Values estimated by a neural network for possibly hypothetical materials

| formula | symmetry | case | theory | remark | result |
|---|---|---|---|---|---|
| Ta | Im-3m, #229 | isolated Sn impurity | ML-r²SCAN | - | E_sol relative to the pure solute element -0.36 eV |
| Pd-Y-Ru compound Pd3YRu2 | P-3m1, #164 | - | ML-r2SCAN+rVV10, quasi-harmonic to first order | - | mean linear thermal expansion coefficient at room temperature from r2SCAN 10.4 ppm/°C |
| Ge2(CN2)N2 | Aea2, #41 | - | ML-r²SCAN | - | high-frequency dielectric constant ε_∞ 3.79 |
| amorphous hafnium silicon barium oxide (Hf0.5Si0.33Ba0.17O1.83) | - | - | ML-r²SCAN | a learned potential made the glass | ε_s 11.9 |